Learned estimates of DFT results (not simulated directly)

ML-r²SCAN+rVV10 with HSE06 band edges predicts that the Ti3C2Cl2/ML bismuth oxybromide junction (remark: this method failed a lab check) has an n-SBH of -0.15 eV.
ML-r²SCAN+rVV10 with HSE06 band edges gives monolayer MoSe2 on Hf(0001) (remark: this method failed a lab check) an n-SBH of 0.76 eV.
ML-r²SCAN+rVV10 with HSE06 band edges gives the ruthenium(11-20)/ML WSSe (Se side down) junction (remark: this method failed a lab check) an n-SBH of 1.04 eV.
ML-r²SCAN+rVV10 with HSE06 band edges gives the hafnium ditelluride/ML tungsten diselenide junction (remark: this method failed a lab check) an n-SBH of 1.35 eV.
ML-r²SCAN+rVV10 with HSE06 band edges gives the niobium disulfide/ML bismuth oxychloride junction (remark: this method failed a lab check) an n-SBH of 1.57 eV.
ML-r²SCAN+rVV10 with HSE06 band edges gives the platinum(110)/ML bismuth oxybromide junction (remark: this method failed a lab check) an n-SBH of -0.24 eV.
ML-r²SCAN+rVV10 with HSE06 band edges gives the nickel ditelluride/ML bismuth oxybromide junction (remark: this method failed a lab check) an n-SBH of -0.15 eV.
ML-r²SCAN+rVV10 with HSE06 band edges predicts that the Td-WTe2/ML zirconium nitride chloride junction (remark: this method failed a lab check) has an n-SBH of 0.21 eV.
ML-r²SCAN+rVV10 with HSE06 band edges gives the zirconium silicon sulfide/ML WSSe (Se side down) junction (remark: this method failed a lab check) an n-SBH of 1.56 eV.
ML-r²SCAN+rVV10 with HSE06 band edges predicts that the 1T-TaSe2/ML bismuth oxyiodide junction (remark: this method failed a lab check) has an n-SBH of 0.20 eV.
ML-r²SCAN+rVV10 with HSE06 band edges predicts that the vanadium ditelluride/ML α-In2Se3 (tetrahedral indium down) junction (remark: this method failed a lab check) has an n-SBH of 0.87 eV.
ML-r²SCAN+rVV10 with HSE06 band edges gives monolayer phosphorene on Sb(01-12) (remark: this method failed a lab check) an n-SBH of 0.50 eV.